TiVFeRu (P4mm) by ML-r2SCAN → plasma frequency 4.05 eV
Na2InN (Cmcm, orthorhombic) by ML-r2SCAN → plasma energy in r2SCAN 2.06 eV
TbSc6 (Pm-3m, cubic) by ML-r2SCAN → plasma frequency 2.54 eV
Lu2ScAlFe6Sn2 (Fm-3m, cubic) by ML-r2SCAN → plasma frequency 2.32 eV
Ba2Ir6CuB (R-3m) by ML-r2SCAN → plasma frequency 2.57 eV
Mn2YSe6 (C2/m) by ML-r2SCAN+rVV10 → plasma frequency 2.05 eV
Hf3Zr2Mo3 (Immm, orthorhombic) by ML-r2SCAN → plasma frequency 4.81 eV
LaNAgZn2 (Imm2, orthorhombic) by ML-r2SCAN → plasma frequency 4.18 eV
Ca2FeIn8 (P4/mmm) by ML-r2SCAN → plasma frequency 3.37 eV
LiVSi2Pd4 (Fm-3m, cubic) by ML-r2SCAN → plasma energy in r2SCAN 3.41 eV
Er2Ir4GaSn3 (P-4m2, tetragonal) by ML-r2SCAN → plasma frequency 3.77 eV
Li3La2NiSb4Ir6 (I4mm, tetragonal) by ML-r2SCAN → plasma frequency 2.56 eV
CrIrGa (I4mm, tetragonal) by ML-r2SCAN → plasma frequency 2.73 eV
Mo2Pt3O14 (P6322) by ML-r2SCAN → plasma frequency 1.19 eV
Y2NiIr3 (I4_1/a, tetragonal) by ML-r2SCAN → plasma frequency 2.55 eV
Sc4SiTe3 (P2/c) by ML-r2SCAN → plasma frequency 2.85 eV